Surrogate-model predictions

- film of niobium monoboride (001) on thallium hexachloroplatinate (111): estimated r2SCAN+rVV10 (remark: this method failed a lab check: work of separation) work of separation 1.4 J m-2